Estimated by a model fitted to DFT

compound	theory	remark	work of separation [J m-2]
Co$_2$FeAl(110) (Fm$\bar{3}$m) grown on scandium digermanide (010) (Cmcm)	surrogate r2SCAN+rVV10	-	3.32
MgPd(110) (Pm$\bar{3}$m) grown on TmTl(110) (Pm$\bar{3}$m)	surrogate r2SCAN+rVV10	-	2.16
ruthenium dioxide (101) (P4$_2$/mnm) grown on calcium cyanamide (01$\bar{1}$2) (R$\bar{3}$m)	surrogate r2SCAN+rVV10	this method failed a lab check: work of separation	0.96
Ta$_2$Te$_3$(20$\bar{1}$) (C2/m) grown on tantalum nitride (100) (Fm$\bar{3}$m)	surrogate r2SCAN+rVV10	-	1.11
TbZn(100) (Pm$\bar{3}$m) grown on titanium trialuminide (112) (I4/mmm)	surrogate r2SCAN+rVV10	-	2.68
nickel(111) deposited on Ti-terminated Ti$_2$AlC(0001) (211 MAX type)	surrogate r2SCAN+rVV10	this method has passed no lab check, and failed one on pairs that react	5.27
niobium(110) deposited on MoN-terminated molybdenum mononitride (11$\bar{2}$0) (δ-MoN type)	surrogate r2SCAN+rVV10	this method has passed no lab check, and failed one on pairs that react	4.54
bismuth oxyselenide (101) (I4/mmm) grown on lithium nitride (11$\bar{2}$0) (P6/mmm)	surrogate r2SCAN+rVV10	-	1.87
I4/mcm CuAl2(101) on P63/mmc BaAgP(0001)	surrogate r2SCAN+rVV10	this method failed a lab check: work of separation	0.83
neodymium monotelluride (100) (Fm$\bar{3}$m) grown on potassium auride oxide (100) (Pm$\bar{3}$m)	surrogate r2SCAN+rVV10	this method failed a lab check: work of separation	0.45
tungsten ditelluride (001) (Pmn2$_1$) grown on cesium azide (110) (I4/mcm)	surrogate r2SCAN+rVV10	this method failed a lab check: work of separation	0.12
VIr$_3$(111) (Pm$\bar{3}$m) grown on TbHg(111) (Pm$\bar{3}$m)	surrogate r2SCAN+rVV10	-	3.68